ML-DFT-r2SCAN gives triclinic Li₃Ca₂Zr₅Co₃S₁₈ in P-1 an electron effective mass of 1.97 m₀.

ML-DFT-r2SCAN gives rhombohedral Si₁₂Se in R-3 a modulus of rigidity of 51 GPa.

ML-DFT-r2SCAN gives rhombohedral La₃Co₂Ni₇ in R-3m a bare plasma frequency ωpl of 2.09 eV.

ML-r2SCAN and r2SCAN+rVV10 gives monoclinic ordered SrSe₀.₂₅S₀.₇₅ in C2/m a total (electronic + ionic) dielectric constant of 10.4.

ML-DFT-r2SCAN gives orthorhombic YGaO₃(210) in Pnma (from the bulk band edges) a VBM depth below vacuum of 7.24 eV.

ML-DFT-r2SCAN gives Pt2AgP in Cmcm a modulus of rigidity of 41.5 GPa.

ML-r2SCAN+rVV10 predicts that triclinic Si₂H₄CuN₈O₂ in P-1 has an effective mass (holes) of 12.0 m₀.

ML-DFT-r2SCAN predicts that cubic LaMgCuGa in F-43m has a bulk modulus B0 of 62 GPa.